Estimates, from a fitted model

Columns: ML-estimated fusion temperature [K]; ML-estimated Debye temperature Θ_D [kelvins]; ML-estimated incompressibility [GPa]; ML-estimated modulus of rigidity [GPa]; ML-estimated highest phonon frequency [cm⁻¹]
Tb₂Ti, 1400, 200, 49.5, 23, 171
BaIn₂GeS₆, 1300, 237, 38.2, 19, 414
CeTl₃Cl₆, 810, 145, 22.3, 9, 234
Rb₉K₃CeAl₃F₂₄, 1200, 293, 37.6, 18, 563
NbSi₃, 2000, 683, 169, 140, 413
EuCdSiSe₄ (Ama2), 1200, 199, 39.3, 19, 390
SCl4 (C2/c), 260, 152, 7.6, 4.2, 531
Pd₃Sb₂Se₂, 950, 187, 76, 21, 225
Cd₀.₆Sr₀.₄F₂, 1400, 319, 76, 29, 363
Yb5Rh3 (P63/mcm), 1200, 160, 76, 21, 180
Cu0.6Au0.4, 1200, 242, 157, 39, 212
HoS₀.₉₃₀₆Se₀.₀₅₉₄O₀.₀₀₆, 2500, 267, 100, 51, 299
Co(ClO₄)₂, 510, 313, 27.0, 16, 1280
Zr₂MoO₆, 2200, 572, 197, 90, 749
Co₃S (R-3c), 1300, 382, 163, 61, 414
NaFH₂, 450, 387, 17.8, 12, 2165